# A fitted model's guesses for real and hypothetical materials

Calculations on Ir2Cu3Zn3 (Pmmm) with ML-r²SCAN yield a bare plasma frequency ωpl of 5.25 eV.
Calculations on Y3Hf3Pt9Si2 (P-62m) with ML-r²SCAN yield a bare plasma frequency ωpl of 2.78 eV.
With ML-r²SCAN, we obtain for Cu1 Ga1 Gd1 (P-62m, #189) a bare plasma frequency ωpl of 3.08 eV.
With ML-r²SCAN, from the Fermi surface, we obtain for Ga6 Hf1 Sc2 (P321, #150) a mean plasma frequency of 3.37 eV.
Calculations on Al1 Ni1 Pd1 Ta1 (F-43m, #216) with ML-r²SCAN yield a bare plasma frequency ωpl of 3.72 eV.
Calculations on Cd9 Pd4 Y11 (Pna21, #33) with ML-r²SCAN yield a bare plasma frequency ωpl of 2.45 eV.
With ML-r²SCAN, we obtain for Ba1 Ga1 Mg1 Pt1 (R3m, #160) a bare plasma frequency ωpl of 4.17 eV.
Calculations on CuAg8 (C2/m) with ML-r²SCAN yield a bare plasma frequency ωpl of 8.36 eV.
With ML-r²SCAN+rVV10, we obtain for Ge2AsW3S15 (P-62m) a bare plasma frequency ωpl of 1.15 eV.
With ML-r²SCAN, we obtain for BaCa2Pt7Si2 (P-3m1) a bare plasma frequency ωpl of 3.85 eV.
With ML-r²SCAN, we obtain for Cu6 Ge1 Zn1 (P-6m2, #187) a bare plasma frequency ωpl of 6.95 eV.
Calculations on Pd2 Sc1 Zr2 (I4/mmm, #139) with ML-r²SCAN yield a bare plasma frequency ωpl of 4.14 eV.
With ML-r²SCAN, we obtain for Ag3 Al1 Ir4 La2 (P-4m2, #115) a bare plasma frequency ωpl of 2.93 eV.
With ML-r²SCAN, we obtain for ordered Mg0.5Cd0.5Ga3 (P4/mmm, #123) a bare plasma frequency ωpl of 8.85 eV.
With ML-r²SCAN, we obtain for Ir4 Sc4 Y5 (I4/m, #87) a bare plasma frequency ωpl of 2.01 eV.
With ML-r²SCAN, we obtain for Al6 F1 Ni5 (Immm, #71) a bare plasma frequency ωpl of 5.07 eV.
Calculations on Ag1 Ga12 La4 (Im-3m, #229) with ML-r²SCAN yield a bare plasma frequency ωpl of 3.94 eV.
Calculations on Mg1 Nb1 Rh2 Sr4 (P-6m2, #187) with ML-r²SCAN+rVV10 yield a bare plasma frequency ωpl of 2.55 eV.
With ML-r²SCAN, we obtain for YRuAl3 (P-3m1) a bare plasma frequency ωpl of 3.60 eV.
Calculations on Co4 Ni12 Pt8 Tc9 (Immm, #71) with ML-r²SCAN yield a bare plasma frequency ωpl of 2.88 eV.
Calculations on Bi2 Ga1 In2 (Ibam, #72) with ML-r²SCAN+rVV10 yield a bare plasma frequency ωpl of 5.42 eV.
With ML-r²SCAN, we obtain for Co2 Nb3 Rh3 (Pmmm, #47) a bare plasma frequency ωpl of 3.61 eV.
Calculations on Ir7 Ni2 Y3 (R-3m, #166) with ML-r²SCAN yield a bare plasma frequency ωpl of 2.86 eV.
Calculations on Ir2 Si1 Sr1 Zn1 (P4/nmm, #129) with ML-r²SCAN yield a bare plasma frequency ωpl of 3.49 eV.
Calculations on Pt3 Sr4 Zn1 (Pmm2, #25) with ML-r²SCAN yield a bare plasma frequency ωpl of 3.24 eV.
Calculations on Al4 Fe15 Ge1 (P4/mmm, #123) with ML-r²SCAN yield a bare plasma frequency ωpl of 4.03 eV.
With ML-r²SCAN, we obtain for Cr1 Pt2 Zn1 (P4/mmm, #123) a bare plasma frequency ωpl of 3.98 eV.
With ML-r²SCAN, we obtain for Ru1 Y2 Zn3 (P63/mmc, #194) a bare plasma frequency ωpl of 3.30 eV.
Calculations on Ag7Al3 (C2/m) with ML-r²SCAN yield a bare plasma frequency ωpl of 7.46 eV.
With ML-r²SCAN, we obtain for B6 Rh8 Zn3 (Fmmm, #69) a bare plasma frequency ωpl of 3.43 eV.
With ML-r²SCAN, we obtain for Ba4 Pd2 Ru1 (I-42d, #122) a bare plasma frequency ωpl of 1.61 eV.
Calculations on Co4 In1 Ti5 (P4/mmm, #123) with ML-r²SCAN yield a bare plasma frequency ωpl of 2.91 eV.